Formula; Symmetry; Case; Functional; Remark; Result
SrAu2Sb4; Cmc21; (010) surface; ML-r2SCAN; -; surface energy 0.40 J/m²
Ti3NiAl2N; Fd-3m; -; ML-r2SCAN; -; shear modulus 135 GPa
Hf₃S₂; P4/mbm; neutral S vacancy (VS), S-rich chemical potentials; ML-r2SCAN; -; defect formation energy 3.85 eV
Fm-3m NiSi2(110) on P63mc CdSe(10-10); -; -; ML-r2SCAN+rVV10; this method failed a lab check; work of separation 0.66 J/m²
Rb₃Mn₂NO₇; P31m; -; ML-r2SCAN; -; hole mass 11.9 m_e
Fe9N10; P-1; -; ML-r2SCAN+U; without LO-TO splitting; top optical phonon 751 cm⁻¹
Cd₄Te₃S; R3m; Te vacancy (VTe), defect formation energy minimized over growth conditions; ML-r2SCAN+rVV10 with HSE06 band edges; further charges may be stable; formation energy with Fermi level in mid gap 1.18 eV
(111)-oriented MgNi₃Mn surface; Pm3̄m; -; ML-r2SCAN; -; work function 4.33 eV
germanium-silicon-selenium glass (25 at.% Ge, 15 at.% Si and 60 at.% Se); -; -; an ML model of a learned potential; -; density 3.91 g/cm³
dicalcium magnesium disilicate; C2/c; -; ML-HSE06; -; electronic permittivity 2.70
Hf(0001) deposited on FeB-structured TiSi(210); -; -; ML-r2SCAN+rVV10; this method failed a lab check; work of separation 3.60 J/m²
NaAgH₄; P2₁/c; -; ML-r2SCAN; -; electronic permittivity by r2SCAN 4.06
K5CoC8N8; R3; -; ML-r2SCAN; -; hole mass 22.5 m_e
Sc₄InC₂As; P6̄m2; -; ML-r2SCAN; -; energy of formation -0.83 eV per atom
Zr₅Ag; P4/mmm; -; ML-r2SCAN; -; estimated band gap 0.00 eV
crystalline Ta₃ZrN₄ on an amorphous Al₂O₃ substrate, with 4.5 interfacial O atoms per nm²; -; -; ML-r2SCAN; a learned potential made the glass; unrelaxed work of separation 4.15 J/m²
Na₅As₃₁; C2/c; -; ML-r2SCAN+rVV10; -; hole mass 1.30 m_e
ZnSc2O4; Fd-3m; -; ML-r2SCAN+U; without LO-TO splitting; top optical phonon 644 cm⁻¹
gallium-silicon-tellurium-selenium glass (6 at.% Ga, 12 at.% Si, 4 at.% Te and 78 at.% Se); -; -; ML-r2SCAN+D3; a learned potential made the glass; estimated gap without tail states 1.53 eV
LaDyW₂O₉; P2₁/c; -; ML-r2SCAN; -; mean electron mass 3.8 electron masses
TiVO₃; R3̄; -; ML-r2SCAN+U; without LO-TO splitting; top optical phonon 638 cm⁻¹
Sc₂SnS₅; Imm2; -; ML-r2SCAN and r2SCAN+rVV10; -; electronic permittivity 6.44
Tb4Co6Ge12Au; I4/m; -; ML-r2SCAN; -; energy of formation -0.46 eV per atom
C₁₂H₁₂AsO₂Zr; P2₁; -; ML-HSE06; -; estimated band gap 3.53 eV